1. RbVF3 (P63cm): ML-r²SCAN+U shifted to the HSE06 gap Δn at 589 nm 0.015
2. HfBeZn2Sn2Pt2 (R3m): ML-r2SCAN meta-GGA interband ε2 at 1.5 eV 20